Properties predicted by machine learning for possibly hypothetical materials (not calculations).

| compound | space group | system | theory | remark | result |
|---|---|---|---|---|---|
| Li(110)/Pd2Si(11−21) (Fe2P structure) interface | - | - | ML-r²SCAN+rVV10 | this method failed a lab check | reversible work per unit area to separate the interface into two free surfaces 2.33 J m⁻² |
| GeSb2O7 | P-4m2 | F substituting for O, in the growth that favours it most | ML-r²SCAN with HSE06 band edges | further charges may be stable | formation energy with the Fermi level at midgap -0.83 eV |
| amorphous ZrO2 with a largely disordered AlBa metal gate, with 4.5 interfacial O atoms per nm² | - | - | ML-r2SCAN | a learned potential made the glass | unrelaxed W_ad 2.94 J m⁻² |
| BiCrO4F | C2/m | (2 0 -1) slab, from the bulk band edges | ML-r2SCAN | - | ionization energy 7.49 eV |
| La18InGaGe6S42 | P1 | - | ML-r²SCANh | - | ΔE_f -1.90 eV per atom |
| Ba2SnP2 | P2_1/c | - | ML-r²SCAN+rVV10 | - | bulk modulus 39.9 GPa |
| Ba2Ag8Se7 | Pmn21 | - | ML-r2SCAN | - | shear elastic modulus 13.6 GPa |
| amorphous Si50Sc28Y22 oxide | - | - | an ML model of a learned potential | - | specific mass 3.36 g cm⁻³ |
| K0.5Ag0.5Ta0.5Nb0.5O3/PbTiO3 heterostructure, coherently strained to (001)-oriented SrTiO3 | - | - | an ML model of a dielectric-dependent hybrid + SOC | this method failed a lab check | conduction-band edge of PbTiO3 above that of K0.5Ag0.5Ta0.5Nb0.5O3 0.16 eV |
| Mn6Ge2Si | P-62m | (10-10) slab | ML-r2SCAN | - | work function 4.43 eV |
| palladium | Fm-3m | dilute Ti impurity | ML-r2SCAN | - | solution enthalpy referenced to the pure solute element -3.23 eV |
| Y3InAg8Se3 | P3_121 | (01-12) slab | ML-r²SCAN+rVV10 | - | E_surf 0.95 J m⁻² |
| amorphous Fe35Ni37Zr25Al3 | - | - | ML-r2SCAN | a learned potential made the glass | gravimetric density 7.66 g cm⁻³ |
| Os(0001)/SrO(001) (rock salt structure) interface | - | - | ML-r²SCAN+rVV10 | this method failed a lab check | reversible work per unit area to separate the interface into two free surfaces 0.96 J m⁻² |
| CuAlO2 | R-3m | interstitial Pt | ML-HSE06 | further charges may be stable | transition level ε(1+/0) measured from the VBM 1.27 eV |
| Y4Zn6CrGa16 | P2/m | (1 0 0) slab | ML-r2SCAN | - | work function 4.23 eV |